| formula | theory | remark | electron barrier [eV] |
|---|---|---|---|
| cubic VN(100)/β-BeO2H2(001) Schottky contact, fit 3 | ML-r2SCAN+rVV10 with HSE06 band edges | this method failed a lab check | 2.11 |
| bcc Nb(110)/orthorhombic BaAu2P4(001) Schottky contact | ML-r2SCAN+rVV10 with HSE06 band edges | this method failed a lab check | 0.32 |
| Fd-3m LiZn(111) on C2/m AlNbO4(001) | ML-r2SCAN+rVV10 with HSE06 band edges | this method failed a lab check | 0.25 |
| Fm-3m LaH2(111) on Fm-3m CeO2(110) | ML-r2SCAN+rVV10 with HSE06 band edges | this method failed a lab check | 0.77 |